Output of a DFT surrogate for known or invented materials (not calculations).

compound	functional	remark	estimated optical gap E_opt from Tauc extrapolation [eV]
amorphous barium-tellurium-selenium (33 at.% Ba, 37 at.% Te and 30 at.% Se)	ML-r2SCAN with HSE06's shift	a learned potential made the glass; this method failed a lab check	1.52
amorphous B21.2Mg14.1Ti6.2O58.4	ML-r2SCAN with HSE06's shift	a learned potential made the glass; this method failed a lab check	4.41